- Y₆WO₁₂ (space group No. 148): ML-DFT-r2SCAN effective mass of electrons 8.1 m_e